Rough figures, taken from calculations and perturbed at random

monoclinic HfO2 (space group P21/c), Si_Hf-V_Hf complex by approximate HSE06 (remark: the host may rearrange around Si_Hf–v_Hf(0); Si_Hf–v_Hf can rearrange into a lower defect) => location of ε(0/-3) above the valence band edge 1.59 eV
diamond cubic Si, substitutional Te on the Si site immediately neighbouring a single Sn atom replacing Si by approximate HSE06 => (+2/+1) level measured from the valence band maximum 1.06 eV
orthorhombic Si2N2O, first-neighbour pair formed by the N vacancy and the B-on-Si substitution by approximate HSE06 (remark: B_Si–v_N can rearrange into a lower defect) => 0/-2 level relative to the VBM 5.33 eV
wurtzite GaN (space group P63mc), first-neighbour pair formed by a single C atom replacing N and the V_Ga defect by approximate HSE06 (remark: C_N–v_Ga(0) can rearrange into a lower defect; C_N–v_Ga can rearrange into a lower defect) => 0/-3 level, VBM-referenced 2.35 eV
h-BN, carbon on the boron site by approximate HSE06 => transition level for +1/0 relative to the VBM 3.32 eV
bulk 2H-WSe2, Se vacancy adjacent to Cl substituting for Se by approximate HSE06 => position of the 0/-1 level above the VBM 1.08 eV
Hf0.5Zr0.5O2 in hafnia's polar orthorhombic form, with Hf and Zr in alternate (001) planes, single Ga atom replacing Hf in the first coordination shell of the W_Hf substitutional defect by approximate HSE06 (remark: a level of Ga_Hf–W_Hf may be missing) => (-1/-2) level measured from the valence band maximum 4.12 eV
wurtzite AlN, vacancy of N next to interstitial H by approximate HSE06 => position of the 0/-1 level above the VBM 4.46 eV